ML-r²SCAN predicts that a-La0.79Hf0.21O1.6 (remark: a learned potential made the glass) has an ε_s of 25.3.

ML-r2SCAN+rVV10 predicts that orthorhombic TlMnScTe3 (Cmcm) has an electron band mass of 1.71 m₀.

ML-r²SCAN gives triclinic Pb4Ti2Ta2O13 (P1) (remark: without LO-TO splitting) a highest phonon wavenumber at q = 0 (without LO–TO splitting) of 876 cm^-1.

ML-r2SCAN+D3 gives a-Ga0.14Si0.17Se0.69 (remark: a learned potential made the glass) an E_form of -0.38 eV/atom.

ML-HSE gives tetragonal Ba4B12Mo11O40(110) (I4_122) (from the bulk band edges) an IP of 4.94 eV.

ML-HSE gives H_i in tetragonal DyBi2O4I (P4/mmm) (remark: further charges may be stable; 4f levels left out) a (0/+) level relative to the valence band maximum of 2.13 eV.

ML-r2SCAN+rVV10 predicts that triclinic YBiCo2Se5 (P1) has an E_f of -0.77 eV/atom.

ML-r²SCAN predicts that the (130) surface of ThOs2SiN (Cmcm) has a surface formation energy of 1.77 J m⁻².

ML-evGW0 predicts that scheelite-type sodium bismuth tungstate (I-4) has a predicted energy gap of 4.94 eV.

ML-HSE06 with spin–orbit coupling predicts that the interface of Al0.0625In0.9375P with Zn0.6875Mg0.3125Se0.625Te0.375, pseudomorphic on In0.875Al0.125As(001) (remark: this method failed a lab check) has a conduction band step from In0.9375Al0.0625P to Zn0.6875Mg0.3125Se0.625Te0.375 of 0.52 eV.

ML-r2SCAN+rVV10 gives a-Ti0.73Sr0.27O1.73 (remark: a learned potential made the glass) a mass density (ρ) of 4.08 g/cm^3.

ML-r²SCAN gives monoclinic Li2Ba2US5(100) (C2/m) an IP of 3.90 eV.

ML-r2SCAN with HSE06 band edges predicts that YRh on a diamond(001) substrate (remark: this method failed a lab check) has an n-type SBH of 4.45 eV.

ML-r²SCAN gives the N impurity in W at T = 500 K an intergranular segregation free energy of -2.88 eV.

ML-r²SCAN gives a (010) slab of monoclinic CuSb2O2(PO4) (C2/c) an IP of 5.32 eV.

ML-r2SCAN+rVV10 gives amorphous Y76Mg24 oxynitride with 66% N (remark: a learned potential made the glass) a Young's modulus of 103 GPa.

ML-r²SCAN predicts that Y4Zn2Co3Ir (R-3) has a shear modulus μ of 30.5 GPa.

an ML model of a dielectric-dependent hybrid with spin–orbit coupling gives the interface of β-Ga1.25Al0.75O3 with β-Al0.5In0.25Ga1.25O3, pseudomorphic on β-Al1.25In0.25Ga0.5O3(001) (remark: this method failed a lab check) a conduction band step from β-Al0.75Ga1.25O3 to β-Al0.5In0.25Ga1.25O3 of -0.49 eV.

ML-r²SCAN predicts that monoclinic BaPt(TaO4)2(001) (C2/m) (from the bulk band edges) has an IP of 3.68 eV.

ML-r²SCAN gives amorphous Ni-B alloy (25 at.% B, balance Ni) (remark: a learned potential made the glass) an E_form of -0.11 eV/atom.

ML-r2SCAN with hybrid band edges gives amorphous Tm0.7Al0.3O1.29N0.14 on InSb (remark: a learned potential made the glass; this method failed a lab check; 4f levels left out) an electron barrier height of 3.10 eV.

ML-r²SCAN gives amorphous SiO2/HfO2 with a mixed-oxide dipole layer (50% Ge, 50% Zr) (remark: a learned potential made the glass; this method failed a lab check; the HfO2 is largely crystalline) a shift in threshold voltage of -0.083 V.

ML-r2SCAN+rVV10 predicts that YI3(0001) [R-3] deposited on InGaAs2(001) [P-4m2] [zincblende (100)] (remark: this method failed a lab check) has a work of separation per unit area of 0.21 J m⁻².

ML-r2SCAN+rVV10 predicts that monoclinic Sr2IrP (P2_1/m) has a plasma frequency ω_p of 1.69 eV.

ML-r2SCAN+rVV10 predicts that Y3Ge5(010) [Fdd2] deposited on Co2MnAl(100) [Fm-3m] (remark: this method failed a lab check) has a work of separation per unit area of 3.40 J m⁻².

ML-r2SCAN+rVV10 gives the (110) surface of SbIn3Te2 (I4/mmm) a workfunction of 4.40 eV.

ML-r2SCAN+rVV10 predicts that a-Lu0.69Sc0.31O1.5 (remark: a learned potential made the glass) has a mass density (ρ) of 7.77 g/cm^3.

ML-r2SCAN with HSE06 band edges gives interstitial Ba in Ba2AgAs (Fm-3m) (in the growth that favours it most) (remark: further charges may be stable) a midgap formation energy of 3.34 eV.

ML-r²SCAN gives a pair of Cu_Rb and Rb_Cu antisite defects in rhombohedral Rb5CuSb2 (R-3m) (charge: 0) a defect formation energy E_form of a closely spaced antisite pair of 2.01 eV.

ML-r²SCAN predicts that Vac_W (q = 0) in orthorhombic Cr3W2B2 (Cmmm) (W-rich) has an E_form of 2.70 eV.

ML-r2SCAN+rVV10 with HSE06 band edges gives O on Sb's site in SbI3 (R-3) (remark: further charges may be stable) a (-/0) level relative to the valence band maximum of 0.78 eV.

ML-r2SCAN+rVV10 gives amorphous Zn59Lu21W20 oxide (remark: a learned potential made the glass) an E_form of -2.24 eV/atom.